Properties predicted by machine learning for possibly hypothetical materials (not simulated directly).

| Formula | Space group | System | Theory | Tensile surface stress averaged over directions [N/m] |
|---|---|---|---|---|
| LaAg₂Al₂(100) | P2₁2₁2₁ | - | ML-r²SCAN | 0.73 |
| Ca₂Sn₂As₃N(100) | C2 | - | ML-r²SCAN | 0.78 |
| Ra₃Bi₂TeO₉(101̄1) | R3m | - | ML-r²SCAN | 0.64 |
| Ta₉Ni₄P₅Pt(0001) | R3̄m | - | ML-r²SCAN | 2.53 |
| ScZr₃Mn₈(130) | Cm | - | ML-r²SCAN | 0.24 |
| AgCd2AlSe4 | I-42m | (001) surface | ML-r²SCAN | 0.12 |
| MnC₂Te₃(111) | Cmcm | - | ML-r2SCAN+rVV10 | 0.03 |
| Hf₅La₂(021) | Ibam | - | ML-r²SCAN | 1.23 |
| YNb₅Pb₅(101) | C2/m | - | ML-r²SCAN | 1.69 |
| SiO2 | Ibam | (010) surface | ML-r2SCAN+rVV10 | 0.50 |
| Ti₅InAg(001) | P4/mmm | - | ML-r²SCAN | 1.41 |
| LaZrAsS₂(100) | Cmcm | - | ML-r²SCAN | 0.59 |
| Ag₃Ge(110) | Pm3̄m | - | ML-r²SCAN | 1.10 |
| Er3Sb2Se | Immm | (001) surface | ML-r²SCAN | 0.86 |
| NbZrN₂(101̄4) | R3̄m | - | ML-r²SCAN | 4.20 |
| MnSnF₆(101̄1) | R3̄ | - | ML-r2SCAN+U | 0.02 |